Approximate values from a learned model.

Calculations on TiAlN₂(001) [rock salt (100)] grown on BiOCl(001) with ML-r2SCAN+rVV10 (remark: this method failed a lab check) yield a W_sep of 0.80 J/m^2.
With ML-r2SCAN+rVV10, we obtain for ZnIn₂Se₄(100) grown on TiO₂(112) [I4₁/amd] (remark: this method failed a lab check) a W_sep of 0.27 J/m^2.